Formula & Symmetry & Case & Functional & Remark & Result \\
\hline
V$_2$BrNO$_{10}$(001) & P4/n, tetragonal & - & ML-r2SCAN & - & VBM depth below vacuum 8.21 eV \\
Cu$_3$Ga$_3$Al & P-3m1, trigonal & - & ML-r2SCAN & - & ρ(300 K) 8.5 μΩ·cm \\
2L-LuSe$_3$ & - & - & ML-r²SCAN+rVV10 & this method failed a lab check & work of separation 0.385 J m⁻² \\
La$_3$MnFeSe$_7$(11-21) & P6$_3$, hexagonal & - & ML-r2SCAN & - & VBM depth below vacuum 4.97 eV \\
ZrPt on amorphous Al2O3 & - & - & ML-r2SCAN & a learned potential made the glass; this method failed a lab check & effective workfunction Φ$_{eff}$ 3.88 eV \\
Zr & P6$_3$/mmc, hexagonal & dilute P solute & ML-r2SCAN & - & solution energy relative to the elemental solute -1.48 eV \\
Mo$_{12}$VO$_{20}$ & I23, cubic & Mo and V on each other's sites, charge: 0 & ML-r²SCAN+U & - & antisite pair formation energy (nearby sites) 0.32 eV \\
NaGaO$_2$ & I-42d, tetragonal & - & ML-r2SCAN & - & average LTC at 300 K excluding isotope scattering, from r2SCAN Boltzmann transport calculations 9.6 W/(m·K) \\